Values estimated by a neural network for materials that may not exist.

When amorphous 65HfO<sub>2</sub>-19ZrO<sub>2</sub>-16TiO<sub>2</sub> (mol%) is calculated with ML-r2SCAN+rVV10 (remark: a learned potential made the glass), the Young's modulus is 145 GPa.
We ran ML-r2SCAN+rVV10 on amorphous 50Al<sub>2</sub>O<sub>3</sub>-45Y<sub>2</sub>O<sub>3</sub>-5Ta<sub>2</sub>O<sub>5</sub> (mol%) (remark: a learned potential made the glass) and found that its Young's modulus is 123 GPa.
When amorphous P7Te65Se28 is calculated with ML-r2SCAN+rVV10 (remark: a learned potential made the glass), the Young's modulus is 17.8 GPa.
We ran ML-r2SCAN+rVV10 on a-La<sub>26</sub>As<sub>13</sub>Te<sub>53</sub>S<sub>8</sub> (remark: a learned potential made the glass) and found that its Young's modulus is 31.3 GPa.
When a-Te<sub>21</sub>S<sub>79</sub> is calculated with ML-r2SCAN+rVV10 (remark: a learned potential made the glass), the Young's modulus is 12.3 GPa.
We ran ML-r2SCAN+rVV10 on amorphous 37.1Ga<sub>2</sub>O<sub>3</sub>-35.3In<sub>2</sub>O<sub>3</sub>-27.6SnO<sub>2</sub> (mol%) (remark: a learned potential made the glass) and found that its Young's modulus is 116 GPa.
We ran ML-r2SCAN+rVV10 on a-Hf<sub>0.58</sub>Zr<sub>0.34</sub>Y<sub>0.08</sub>O<sub>0.784</sub>N<sub>0.784</sub> (remark: a learned potential made the glass) and found that its Young's modulus is 153 GPa.
We ran ML-r2SCAN+rVV10 on amorphous Ge30Se56P14 (remark: a learned potential made the glass) and found that its Young's modulus is 19.6 GPa.